Estimates, from a fitted model

# ML-estimated Debye characteristic temperature [K]; ML-estimated formation enthalpy [eV/atom]; ML-estimated volume per atom [Å³]; ML-estimated thermal conductivity [W/(m K)]
LuNi6Al6, 470, -0.61, 13.51, 38
Ca3Ti2Ir3O5, 334, -2.26, 13.67, 3.0
NbV2Ga4, 445, -0.30, 15.04, 7.7
Ti3Al0.63Ga0.37, 467, -0.29, 16.71, 7.0
ErAuMg, 199, -0.69, 21.9, 20
VAs1.58Se0.3666Te0.0234, 393, -0.51, 16.54, 3.3
Pt7Ta3, 278, -0.71, 15.75, 15
Rh0.17Ru0.83, 520, -0.01, 13.58, 90
Cr0.16Re0.84, 362, 0.02, 14.40, 21
MnIrSi3, 432, -0.43, 13.74, 10
K2NiAs5 (Pnma), 208, -0.36, 25.8, 1.7
LaGdSSeO, 264, -2.98, 22.1, 1.8
CdSe0.53Te0.47, 169, -0.61, 30.3, 3.3
V0.18Ta0.82 (Im-3m), 256, -0.01, 17.36, 39
MgCdZr2As4, 260, -0.79, 22.8, 3.7
Nb0.89Mo0.11, 272, -0.05, 17.75, 39
TlTe3, 129, -0.12, 32.9, 2.1
WO2.6Cl0.4, 312, -2.06, 14.97, 5.2
La3TiAs5, 278, -1.38, 23.2, 7.3
Yb4Co7Sb6, 260, -0.57, 18.30, 4.0
Ca3Sb4Pt3, 230, -0.93, 23.5, 9
ScGa2Zn, 375, -0.53, 16.97, 55
HfPt2In, 198, -0.92, 17.53, 15
LaMo4As12 (Im-3), 362, -0.41, 18.59, 3.4